Estimates, from a fitted model

# ML-estimated band gap [eV]; ML-estimated energy of formation [eV/atom]; ML-estimated volume per atom [Å³]; ML-estimated bulk modulus K [GPa]; ML-estimated linear thermal expansion coefficient [10⁻⁶ K⁻¹]
NiInO3: 0.77 -1.46 10.42 187 10
CoPSe₃: 1.41 -0.31 21.4 34.4 13
SbI₃O₂₄: 2.99 -0.23 16.37 17.5 29
GaAs₀.₉₈N₀.₀₂: 1.27 -0.40 22.4 75 6.1
SrCsSF: 4.55 -2.69 27.3 35.8 23
Ce₂Cu₂Se₅ (Pna2₁): 1.03 -1.35 22.8 62 13
Cs₂TiSi₀.₀₉Ge₂.₉₁O₉: 3.82 -2.32 15.40 79 9
K₃Gd(BO₃)₂: 5.13 -2.75 14.82 60 17
Sn₀.₈₈Cu₀.₁₂O₂: 3.28 -1.82 11.66 192 5.8
Sn₀.₉₁Sb₀.₀₉O₂: 3.95 -1.94 11.89 205 4.5
CuGa0.64In0.36Te2: 1.17 -0.35 27.8 46.9 10
H7C5Br2N2OF: 3.53 -0.25 12.06 10.4 30
Ta₂Tl₄O₁₁: 2.41 -1.73 12.98 159 6.4
Ge₀.₂Ti₀.₈O₂: 3.12 -3.00 10.67 205 8
MnCl₁.₇I₀.₃: 4.87 -1.46 25.2 24.0 21
ReH₅O₆: 4.05 -1.18 10.79 17.2 33
Cs₃Sb₀.₅₅Bi₁.₄₅Br₉: 2.45 -1.34 38.4 13.3 35
Bi₁.₉₁Sb₀.₀₉Te₃: 0.17 -0.16 33.6 35.0 15
Ca₀.₉₇Y₀.₀₃SnO₃: 4.67 -2.63 12.39 164 9
CsCeZnSe₃: 2.41 -1.68 31.8 23.4 18
Mn₀.₀₄Zn₀.₉₆S: 3.59 -1.04 19.87 77 6.7
Ni₀.₉₇Cu₀.₀₃O (R3̄m): 3.48 -1.24 9.08 186 11
Ca2Tb0.04Sc0.96SbO6: 3.81 -3.05 12.23 160 9
Co₂.₇₉Ni₀.₂₁O₄: 1.39 -1.34 9.38 215 9